- junction between SrHfO3 and Ba0.5Pb0.5HfO3 on a (001) SrGeO3 substrate: an ML model of a dielectric-dependent hybrid + SOC (remark: this method failed a lab check) VBO (SrHfO3 − Ba0.5Pb0.5HfO3) -0.91 eV
- fcc niobium, dilute limit of Sc doping: ML-r²SCAN heat of solution with respect to the pure elemental solute 0.51 eV
- SrLa8Cu11 in P-3m1, no. 164, (11-20) surface: an ML model of the study of adsorption in HSE06+D4 (starting from r2SCAN's structures) E_ads of OH (HSE06+D4) -2.37 eV
- MnOs3 in P63/mmc, (0001) surface: ML-r²SCAN specific surface energy 2.76 J m-2
- K6Al3In2GaTe12 in P21/m, no. 11: ML-r2SCAN+rVV10 estimated E_gap 1.54 eV
- Sr2H3Br in P-3m1, no. 164, (10-11) surface, from the bulk band edges: ML-r²SCAN IP 3.84 eV
- amorphous Mg0.5Ra0.5O1.07N0.12 on monolayer WSe2: ML-r2SCAN with hybrid band edges (remark: a learned potential made the glass; this method failed a lab check) ΔEc (Mg0.5Ra0.5O1.07N0.12 relative to WSe2) 2.02 eV
- UYN2 in P4/mmm: ML-r2SCAN+rVV10 bulk modulus 182 GPa
- a-Co0.72P0.15Zr0.13: ML-r²SCAN (remark: a learned potential made the glass) formation energy E_f -0.22 eV/atom
- amorphous SiO2/HfO2 with an oxide layer of 50% Sr and 50% Nd: ML-r²SCAN (remark: a learned potential made the glass; this method failed a lab check; the HfO2 is largely crystalline) ΔVth -0.921 V
- Cd3BeSe4 in P-43m, In on Cd's site: ML-r2SCAN+rVV10 with HSE06 band edges (remark: further charges may be stable) (0/+) CTL above the VBM 2.08 eV
- Ti4TaC5 in P63/mmc, no. 194: ML-r²SCAN estimated E_gap 0.00 eV
- Nb5Si2Mo5As4 in I4/mcm: ML-r²SCAN enthalpy of formation -0.51 eV/atom
- melt-quenched amorphous Se0.53Ge0.39Si0.08: ML-HSE (remark: a learned potential made the glass) estimated Eg (without band tails) 2.00 eV
- film of a-Ti0.9Ba0.1O1.63N0.18 on GaN: ML-r2SCAN with hybrid band edges (remark: a learned potential made the glass; this method failed a lab check) ΔEc (Ti0.9Ba0.1O1.63N0.18 relative to GaN) 0.66 eV
- Si13H24N2O in P2/c, no. 13: ML-r2SCAN+rVV10 mh 3.5 m_0
- melt-quenched amorphous Ta0.65Ge0.17Ga0.11Zr0.07O2.27: ML-r²SCAN (remark: a learned potential made the glass) static dielectric constant ε0 15.1
- melt-quenched amorphous indium gallium tin oxide (Ga/(In+Ga+Sn) = 0.15, Sn/(In+Ga+Sn) = 0.04): ML-r2SCAN+rVV10 (remark: a learned potential made the glass) elastic modulus 111 GPa
- SrBi2O4 in P-3m1, no. 164: ML-r2SCANh (remark: without LO-TO splitting) top zone-centre optical mode 674 cm^-1
- SrLiO2 in I4/mmm, no. 139, temperature: 300: ML-r²SCAN mean κ_lat at 300 K with no phonon–isotope scattering (r2SCAN phonon BTE) 4.8 W/m·K
- Cd2ZrO4 in P-1, no. 2: ML-r2SCAN+U enthalpy of formation -2.32 eV/atom
- NbI3Cl in C2/m, no. 12, (401) surface: ML-r2SCAN+rVV10 specific surface energy 0.15 J m-2
- junction between InGaP (In fraction 0.5) and AlGaAs (Al fraction 0.9375) on a (001) In0.625Ga0.375P substrate: ML-HSE06 + SOC (remark: this method failed a lab check) VBO (In0.5Ga0.5P − Al0.9375Ga0.0625As) 0.05 eV
- YAgGe2Te4 in R3m, no. 160, Ag-on-Y antisite defect (AgY): ML-HSE (remark: further charges may be stable) (-/0) CTL above the VBM 0.00 eV